Estimates from a network trained on simulations for materials that may not exist.

Formula	Space group	Method	Remark	Estimated lowest direct bandgap [eV]
TiAlBa2Te5	#36	ML-r2SCAN+rVV10	-	0.62
Be2Sc2Si2C3S3	#174	ML-HSE06	-	1.65
Be2PN3	Imm2	ML-HSE06	-	4.99
Ga3LaC3	#186	ML-HSE06	-	1.10
SbH3SO4F6	#2	ML-r2SCAN+rVV10	-	5.51
MgPb8Si6O21	#25	ML-HSE06	-	4.00
CrZn6N5	#193	ML-HSE06	-	1.39
CaAsO3	#1	ML-HSE06	-	4.88
Ag2CuTlRb2Se3	#88	ML-r2SCAN+U	-	1.55
MnFrF3	#194	ML-r2SCAN+U	-	4.15
ordered Sc2Te0.5S2.5	#12	ML-GW (G0W0 from r2SCAN)	-	1.14
PaSmBa2O6	#12	ML-r²SCAN	4f levels left out	3.88